# Learned estimates of DFT results for materials that may not exist

## Fe₂GeO₅ [Pnma], Fe/Ge site exchange, charge: 0
ML-DFT-r2SCAN results
formation energy of a pair of neighbouring anti-site defects: 1.30 eV

## Mn₃P₄N₂F₁₂ [P1]
ML-r2SCAN+U results
remark: without LO-TO splitting
maximum zone-center phonon frequency (no LO-TO splitting): 1248 cm-1